These calculated values have been blurred a little, so none is exact.

Modelling Sn in place of Al or Ga at the interface of AlAs on GaAs(001) (1.56×10¹⁴ per cm²) with approximate r²SCAN, one finds that the relative energy (Ga site in the 2nd atomic layer of GaAs vs. main interface site) is about 0.04 eV.
In the case of substitutional Be on Ge or Si sites at the Ge/Si(111) interface (1.95×10¹⁴ per cm²), the energy on the substitutional site in the interior of Ge relative to the main interface site from approximate HSE06 is -0.23 eV.
System: GaP on Si(001) with Ge incorporated on Si sites at the interface (1.69×10¹⁴ per cm²); functional: approximate HSE06; dopant energy on the Si lattice site in the third Si atomic layer from the interface, relative to the primary interface site: -0.04 eV.
If you need the energy on the Ga site in the first atomic layer of GaN relative to the main interface site for Zn replacing Al or Ga at the interface of Al$_{0.25}$Ga$_{0.75}$N grown on GaN(0001) (2.85×10¹⁴ per cm²), approximate HSE06 gives -0.05 eV.
In the case of Sc replacing Ga or In at the interface of In$_{0.5}$Ga$_{0.5}$As grown on InP(001) (1.43×10¹⁴ per cm²), the energy on the In site in the first atomic layer of InP relative to the main interface site from approximate r²SCAN is 0.12 eV.
Result for interfacial Cu_i in Si$_{0.5}$Ge$_{0.5}$/Si(001) (1.69×10¹⁴ per cm²) (remark: another sort of site lies lower; the alloy is an ordered stand-in), approximate HSE06 level, energy of an interstitial in Si away from the interface, relative to the main interface site: 0.0 eV.
System: Fe replacing Ga or In at the interface of In$_{0.25}$Ga$_{0.75}$As grown on GaAs(001) (1.56×10¹⁴ per cm²); functional: approximate r²SCAN; energy at the Ga site in bulk In$_{0.25}$Ga$_{0.75}$As relative to the main interface site: 0.01 eV.
Our approximate r²SCAN estimate of the energy at the Al site in bulk Al$_{0.5}$Ga$_{0.5}$As relative to the main interface site for Si replacing Al or Ga at the interface of Al$_{0.5}$Ga$_{0.5}$As grown on GaAs(001) (1.56×10¹⁴ per cm²) is -0.01 eV.
The value we adopt for the approximate r²SCAN energy at the Al site in bulk In$_{0.5}$Al$_{0.5}$As relative to the main interface site of Sn replacing Al or In at the interface of In$_{0.5}$Al$_{0.5}$As grown on InP(001) (1.43×10¹⁴ per cm²) is about 0.0 eV.
As for an interfacial Ga_Ge or Ga_Si defect in the Si$_{0.5}$Ge$_{0.5}$/Si(111) heterostructure (1.95×10¹⁴ per cm²) (remark: the alloy is an ordered stand-in), the energy at the Si site in bulk Si$_{0.5}$Ge$_{0.5}$ relative to the main interface site with approximate r²SCAN comes out at -0.03 eV.
The energy of an interstitial at the interface relative to the main interface site obtained with approximate HSE06 for H as an interstitial at the interface of Al0.25Ga0.75N on GaN(0001) (2.85×10¹⁴ per cm²) is about 0.0 eV.
The predicted energy at the substitutional site in the sixth Si atomic layer relative to the main interface site for substitutional Zn on Ge or Si sites at the Ge/Si(111) interface (1.95×10¹⁴ per cm²), using approximate r²SCAN, is about 0.88 eV.
The relative energy (Ga site in the 2nd atomic layer of In$_{0.25}$Ga$_{0.75}$N vs. main interface site) for Zn in place of Ga or In at the interface of In0.25Ga0.75N on GaN(0001) (2.85×10¹⁴ per cm²), according to approximate r²SCAN, is -0.01 eV.
Checked the approximate HSE06 energy on the substitutional site in the interior of Ge relative to the main interface site for B in place of Ge or Si at the interface of Ge on Si(001) (1.69×10¹⁴ per cm²) and got -0.10 eV.
